compound, symmetry, case, theory, remark, result
K8SnSb4, "Fd-3m, cubic", "(100) face, from the bulk band edges", ML-r2SCAN+rVV10, -, E_vac − E_VBM 2.7 eV
PtAl(111) (P213)/lanthanum yttrium oxide (001) (Pnma) contact, -, -, ML-r2SCAN+rVV10 with HSE06 band edges, this method failed a lab check, Schottky barrier height for electrons 3.0 eV